Neural-network predictions for known or invented materials:

When the (11-1) facet of C4H9N3O6 [P1] (from the bulk band edges) is calculated with ML-HSE, the valence band maximum below the vacuum level is 7.4 eV. We ran ML-HSE on a S-on-As substitution in indium(III) arsenide (InAs) [F-43m] (remark: further charges may be stable) and found that its trap level E_t − E_v (+/0) is 0.4 eV. When P42/mnm ZnSb2O6(101) on P21/m PbTi3O7(100) is calculated with ML-r²SCAN+rVV10 (remark: this method failed a lab check), the ideal work of separation is 1.0 J/m². We ran ML-r²SCAN+rVV10 with HSE06 band edges on an As-on-S substitution in titanium trisulfide (TiS3) [P21/m] (remark: further charges may be stable) and found that its trap level E_t − E_v (+/0) is 0.3 eV.